According to ML-r2SCAN+rVV10 shifted to the HSE06 gap, AlScSr₂Se₅ (Cmc2₁, orthorhombic) has a n at 589 nm of 2.59. At the ML-r2SCAN shifted to the HSE06 gap level, Si₂P₂H₇ (P1̄, triclinic) shows a n at 589 nm of 1.96. At the ML-r2SCAN shifted to the HSE06 gap level, Zn₂C₃O₈ (C2/c, monoclinic) shows a n at 589 nm of 1.72. According to ML-r2SCAN shifted to the HSE06 gap+SOC, SrSbO₂At (Cmcm, orthorhombic) has a n at 589 nm of 2.33. At the ML-r2SCAN+rVV10 shifted to the HSE06 gap level, Ta₂Na₂BaH₂S₈ (I4/m, tetragonal) shows a n at 589 nm of 2.49. According to ML-r2SCAN+rVV10 shifted to the HSE06 gap, Ga₂SeO₉SiH₂ (P2₁/m, monoclinic) has a n at 589 nm of 1.71. According to ML-r2SCAN shifted to the HSE06 gap, Ca₂O₅Te (C2/m, monoclinic) has a n at 589 nm of 1.83. According to ML-r2SCAN shifted to the HSE06 gap, Cu₃NaO₂ (Ibam, orthorhombic) has a n at 589 nm of 2.61. According to ML-r2SCAN shifted to the HSE06 gap, K2BaZn2H8 (R-3m) has a n at 589 nm of 1.85. According to ML-r2SCAN+U shifted to the HSE06 gap, Mn₂Na₂GeTe₂O₁₄ (I4̄, tetragonal) has a n at 589 nm of 2.13. At the ML-r2SCAN shifted to the HSE06 gap level, MgSiWO6 (P-31c) shows a n at 589 nm of 2.16. At the ML-r2SCAN+rVV10 shifted to the HSE06 gap level, IrMgSO₅H (P2₁/m, monoclinic) shows a n at 589 nm of 1.89. At the ML-r2SCAN shifted to the HSE06 gap level, Rb2Al2O(OH)6 (Aea2) shows a n at 589 nm of 1.52. At the ML-r2SCAN shifted to the HSE06 gap level, CsBrF₄ (I4/mcm, tetragonal) shows a n at 589 nm of 1.60. At the ML-r2SCAN shifted to the HSE06 gap level, Ca2SnS4 (Fd-3m) shows a n at 589 nm of 2.52. At the ML-r2SCAN+rVV10 shifted to the HSE06 gap level, WO₉Te₃ (Cc, monoclinic) shows a n at 589 nm of 2.26. According to ML-r2SCAN+rVV10 shifted to the HSE06 gap, SiTeHSI₃O₈ (P1̄, triclinic) has a n at 589 nm of 2.19. At the ML-r2SCAN shifted to the HSE06 gap level, Rb₂WO₈ (P2₁/c, monoclinic) shows a n at 589 nm of 1.76. At the ML-r2SCAN+rVV10 shifted to the HSE06 gap level, Te8H10CdCl2N4 (Pc) shows a n at 589 nm of 3.20. At the ML-r2SCAN+rVV10 shifted to the HSE06 gap level, SnGa₂SiO₆ (Fdd2, orthorhombic) shows a n at 589 nm of 1.92. According to ML-r2SCAN shifted to the HSE06 gap, Au₆Bi₄Zn₃S₃O₂₄ (Cm, monoclinic) has a n at 589 nm of 2.35. At the ML-r2SCAN shifted to the HSE06 gap level, La3AmO7 (Cmcm) shows a n at 589 nm of 2.19. According to ML-r2SCAN+rVV10 shifted to the HSE06 gap, C₁₅H₉BrN₂O (P1̄, triclinic) has a n at 589 nm of 2.02. According to ML-r2SCAN+rVV10 shifted to the HSE06 gap, RbBaMnS4 (P21/m) has a n at 589 nm of 2.50.